Surrogate-model predictions

## Cr(110) on NiSi(210) (MnP structure)
ML-predicted r2SCAN+rVV10 results
remark: this method has passed no lab check, and failed one on pairs that react
separation work: 3.67 J/m^2

## AlSb(111)B/GeSe(100) stack
ML-predicted r2SCAN+rVV10 results
ideal work of separation (W<sub>sep</sub>): 0.64 J/m^2